formula, functional, remark, result
MgS₀.₉₃₇₅Te₀.₀₆₂₅/Zn₀.₈₇₅Cd₀.₁₂₅S₀.₆₂₅Te₀.₃₇₅ interface on a (001) GaAs substrate, ML-HSE06 + SOC, this method failed a lab check, VBM of MgS₀.₉₃₇₅Te₀.₀₆₂₅ relative to Zn₀.₈₇₅Cd₀.₁₂₅S₀.₆₂₅Te₀.₃₇₅ -1.27 eV
In₀.₁₈₇₅Ga₀.₈₁₂₅N/Al₀.₁₈₇₅Ga₀.₈₁₂₅N interface on a (0001) AlN substrate, ML-HSE06 + SOC, this method failed a lab check, VBM of In₀.₁₈₇₅Ga₀.₈₁₂₅N relative to Al₀.₁₈₇₅Ga₀.₈₁₂₅N 0.45 eV
Al₀.₅Ga₀.₅As/Al₀.₃₇₅Ga₀.₆₂₅As interface on a (001) In₀.₅Ga₀.₅P substrate, ML-HSE06 + SOC, this method failed a lab check, VBM of Al₀.₅Ga₀.₅As relative to Al₀.₃₇₅Ga₀.₆₂₅As -0.07 eV
In₀.₈₁₂₅Ga₀.₁₈₇₅P/In₀.₈₁₂₅Al₀.₁₂₅Ga₀.₀₆₂₅As interface on a (001) InP substrate, ML-HSE06 + SOC, this method failed a lab check, VBM of In₀.₈₁₂₅Ga₀.₁₈₇₅P relative to In₀.₈₁₂₅Al₀.₁₂₅Ga₀.₀₆₂₅As -0.40 eV